Properties predicted by machine learning for materials that may not exist:

CrCaP2O7 in #14 by ML-r2SCAN+U (remark: without LO-TO splitting) → highest phonon wavenumber at q = 0 (without LO–TO splitting) 1218 cm^-1
glassy Si18Te12Se70 by ML-r2SCAN+D3 (remark: a learned potential made the glass) → energy of formation -0.17 eV per atom
P63/mmc Hf(0001) on Cmcm YBO3(100) by ML-r2SCAN+rVV10 with HSE06 band edges (remark: this method failed a lab check) → n-type Schottky barrier height 2.23 eV
RuSn4Ag3Th2Y2 in #49 by ML-r2SCAN → E_f -0.59 eV per atom
Nb2HfP in #63 by ML-r2SCAN → shear modulus 97 GPa
NiRh2CsSi in #125 by ML-r2SCAN → E_f -0.18 eV per atom
glassy (Al2O3)0.408(CaO)0.592 by ML-r2SCAN+rVV10 (remark: a learned potential made the glass) → mass density ρ_m 2.94 g cm⁻³
WSeO4 in #84 by ML-r2SCAN (remark: without LO-TO splitting) → highest phonon wavenumber at q = 0 (without LO–TO splitting) 934 cm^-1
HfSiS(001) [P4/nmm]/Th3P4(100) [I-43d] by ML-r2SCAN+rVV10 with HSE06 band edges (remark: this method failed a lab check) → n-type Schottky barrier height 0.20 eV
Ca2CeO4 in Pbam by ML-r2SCAN → mean κ_lat at 300 K with no phonon–isotope scattering (r2SCAN phonon BTE) 6.9 W/m-K
Cd11Hg3 in #71 by ML-r2SCAN → estimated bandgap 0.00 eV
Zr2Ti2In2GeN3 in Pmm2, (110) surface by ML-r2SCAN → E_vac − E_F 3.57 eV
Ru(0001) on delafossite-type PdCoO2(01−11) by ML-r2SCAN+rVV10 (remark: this method failed a lab check) → work of separation 2.91 J m⁻²
AlO1.29N0.14 in contact with 4H-SiC by ML-r2SCAN with hybrid band edges (remark: a learned potential made the glass; this method failed a lab check) → electron tunneling barrier 0.80 eV
β-Al0.75Ga1.25O3/β-Sc2O3 on β-AlIn0.5Ga0.5O3(001) by an ML model of a dielectric-dependent hybrid + SOC (remark: this method failed a lab check) → hole barrier from the first layer into the second layer -0.01 eV
Cu(111) on zircon-type YVO4(100) by ML-r2SCAN+rVV10 with HSE06 band edges → n-type Schottky barrier height 0.37 eV